1. ZrMo2 on a Ge(110) substrate: ML-r²SCAN with HSE06 band edges (remark: this method failed a lab check) electron injection barrier 0.50 eV
2. V2Ga5 on a diamond(111) substrate: ML-r²SCAN with HSE06 band edges (remark: this method failed a lab check) electron injection barrier 4.12 eV
3. NbSn2 on a ZnO(10-10) substrate: ML-r²SCAN with HSE06 band edges (remark: this method failed a lab check) electron injection barrier -0.09 eV
4. NbPt2 on Ge(111): ML-r²SCAN with HSE06 band edges (remark: this method failed a lab check) electron injection barrier 0.66 eV
5. ScNi on a Ge(001) substrate: ML-r²SCAN with HSE06 band edges (remark: this method failed a lab check) electron injection barrier 0.26 eV
6. Mo2S3 on β-Ga2O3(-201): ML-r²SCAN with HSE06 band edges (remark: this method failed a lab check) electron injection barrier 0.67 eV
7. ZrNi on a ZnS(110) substrate: ML-r²SCAN with HSE06 band edges (remark: this method failed a lab check) electron injection barrier 1.04 eV
8. ZrPt3 on 4H-SiC(000-1): ML-r²SCAN with HSE06 band edges (remark: this method failed a lab check) electron injection barrier 1.08 eV